ML-HSE06 with spin–orbit coupling predicts that the CdSe$_{0.375}$Te$_{0.625}$/Hg$_{0.375}$Cd$_{0.625}$Se$_{0.5625}$Te$_{0.4375}$ interface grown on GaSb(001) has an estimated band gap of Hg$_{0.375}$Cd$_{0.625}$Se$_{0.5625}$Te$_{0.4375}$ of 0.486 eV.
ML-r²SCAN gives tetragonal Ca$_{2}$Ta$_{2}$O$_{7}$ (calcium pyrotantalate) (P422) (300 K) a median heat-carrier speed of 2.86 km s⁻¹.
ML-r²SCAN predicts that tetragonal V-Zn compound VZn$_{2}$ (I4/mmm) has a magnetic moment of 0.000 μB per atom.
ML-r²SCAN+rVV10 predicts that tetragonal La$_{2}$OS$_{2}$ (P4/nmm) has a phonon contribution to the Helmholtz free energy (T = 200 K) of 17.1 meV/atom.
ML-r²SCAN predicts that monoclinic Ra$_{2}$(SO$_{3}$)(SO$_{4}$) (Cm) has a largest longitudinal piezoelectric stress constant of 0.26 C/m2.
ML-r²SCAN with HSE06's shift predicts that amorphous Si$_{25.2}$Ge$_{5.9}$Ca$_{3.4}$O$_{65.5}$ (remark: a learned potential made the glass; this method failed a lab check) has a refractive index n at λ = 633 nm of 1.523.
ML-r²SCAN+rVV10 predicts that monoclinic RbAl$_{6}$Ag$_{3}$Te$_{12}$Au$_{4}$ (Pc) has an estimated volume deformation potential of the band gap a$_{V}$ of 0.27 eV.
ML-r²SCAN gives Ca4AgIn3 (P4/mmm) a bare intraband plasma frequency ħω_p of 5.48 eV.